compound, symmetry, system, method, remark, result
lutetium yttrium oxide (Lu15YO24), C2, -, ML-hybrid DFT (HSE06), -, predicted band gap 5.43 eV
iron palladium germanide (FePdGe), P4/nmm, -, ML-hybrid DFT (HSE06), -, predicted band gap 0.00 eV
thallium chromium cobalt oxide (Tl5Cr3Co2O15), P2_1, -, ML-hybrid DFT (HSE06), without LO-TO splitting, highest phonon wavenumber at q = 0 (without LO–TO splitting) 854 cm-1
Cs5SiP3, Pnma, -, ML-hybrid DFT (HSE06), -, predicted band gap 1.54 eV
Ta5NbIr4Au2Al4Sb2, Amm2, "point defect V_Au^×, under gold-rich conditions", ML-DFT (r2SCAN), -, energy of formation 1.83 eV
Co10Bi5Br27Cl18, C2/m, -, ML-r2SCAN+U, -, hole effective mass m_p* 4.9 mₑ
Y-Mg-Pd compound YMg2Pd9, R-3m, -, ML-DFT (r2SCAN), -, Drude plasma frequency 3.60 eV
Ta2BSe (10-12), P6_3/mmc, -, ML-RPBE, -, adsorption energy of HCOO calculated with the RPBE functional -2.82 eV
melt-quenched amorphous 45.8ZnO–21.5La2O3–17.4Ga2O3–15.3SnO2 (mol%), -, -, ML-r2SCAN+rVV10, a learned potential made the glass, formation energy per atom -2.41 eV/atom
V4AlC2P, P-6m2, -, ML-DFT (r2SCAN), -, average linear thermal expansion coefficient at 300 K 7.1 ×10⁻⁶ K⁻¹
a-SiO2/a-HfO2 interface with Y–Al oxide interlayer (cation ratio 75:25), -, -, ML-DFT (r2SCAN), a learned potential made the glass; this method failed a lab check; the HfO2 is largely crystalline, threshold-voltage change (ΔV_TH) -0.288 V
Na3P, P63/mmc, "(0001) surface, from the bulk band edges", ML-hybrid DFT (HSE06), -, valence band maximum below the vacuum level 2.91 eV
sodium silver iron selenide (Na3Ag2FeSe6), C2/m, (11-2)-oriented surface, ML-r2SCAN+U, -, surface energy σ 0.30 J/m2
melt-quenched amorphous 58MgO–37SrO–5SiO2 (mol%), -, -, ML-DFT (r2SCAN), a learned potential made the glass, formation energy per atom -2.84 eV/atom
Rb2Sn5As6, I-43m, -, "ML-r2SCAN+rVV10, quasi-harmonic to first order", -, r²SCAN orientation-averaged coefficient of linear thermal expansion at 300 K 11.2 ×10⁻⁶ K⁻¹
Bi2SO5, Cc, (010) surface, ML-r2SCAN+rVV10, -, valence band maximum below the vacuum level 5.95 eV